# Neural-network predictions for known or invented materials (not simulated directly)

Fe2C7O7S2 (Pnma) | ML-HSE06 | predicted E_g 3.8 eV
SnPdI (P2/m) | ML-HSE06 | predicted E_g 0.0 eV
Ca4Zr3TiO12 (P4/mmm) | ML-HSE06 | predicted E_g 4.0 eV
AlBr2Cl (Amm2) | ML-HSE06 | predicted E_g 4.7 eV
YHf2O5F (Pnma) | ML-HSE06 | predicted E_g 6.2 eV
RbKGa2Cl8 (R-3) | ML-HSE06 | predicted E_g 6.2 eV
K6ZnO4 (P6_3mc) | ML-HSE06 | predicted E_g 3.1 eV
Y2BiS3Cl3 (P2_1/m) | ML-PBE0 | predicted E_g 3.8 eV
LiLu2FeO6 (P2_1/c) | ML-HSE06 | predicted E_g 2.7 eV
C6H5BrN2O (P2_1/c) | ML-HSE06 | predicted E_g 3.8 eV
GaNbMoO7 (P2_1/c) | ML-HSE06 | predicted E_g 3.7 eV
Gd8Nb7O28(AsO4) (C2) | ML-HSE06 | predicted E_g 5.2 eV
Ca2SiF8 (C2/m) | ML-HSE06 | predicted E_g 9.5 eV
CsAgBeF4 (P2_1/m) | ML-HSE06 | predicted E_g 4.8 eV
CsSc3Ta2W2O16 (C2/c) | ML-HSE06 | predicted E_g 4.8 eV
KBiZnTe3 (P21/m) | ML-HSE06 | predicted E_g 1.6 eV